Estimates for ideal, clean interfaces

ML-predicted r²SCAN+rVV10 predicts that Pm-3m VIr3(100) on F-43m TiPtGe(100) (remark: this method failed a lab check: work of separation) has a work of separation of 4.33 J/m².